Neural-network predictions.

AgMg2InTe4 in I-42m, Sn on In's site by ML-HSE06 (remark: further charges may be stable) => (1+/0) charge transition level above the VBM 1.3 eV